A fitted model's guesses for real and hypothetical materials (not simulated directly)

Calculations on Nb3Sb2O6 (P63/mcm) with ML-r²SCAN yield a predicted energy gap of 0.00 eV. Calculations on Li₂Nb₄O₁₂Zn (P1, triclinic) with ML-r²SCAN yield a predicted energy gap of 3.34 eV. Calculations on Bi₄Hg₃Sb₂ (C2/m, monoclinic) with ML-r2SCAN+rVV10 yield a predicted energy gap of 0.00 eV. Calculations on CoNi₂P (Pnma, orthorhombic) with ML-r²SCAN yield a predicted energy gap of 0.00 eV. Calculations on AlCeNi₂ (R3̄m, rhombohedral) with ML-r²SCAN yield a predicted energy gap of 0.00 eV. With ML-r²SCAN, we obtain for O₆Te₂Zn (P4₂/mnm, tetragonal) a predicted energy gap of 0.35 eV. With ML-r²SCAN, we obtain for Ba₁₂Ir₅Mg₁₆Rh₄ (Amm2, orthorhombic) a predicted energy gap of 0.00 eV. Calculations on AsGe₁₆Se₁₅ (Cm, monoclinic) with ML-r²SCAN yield a predicted energy gap of 0.00 eV.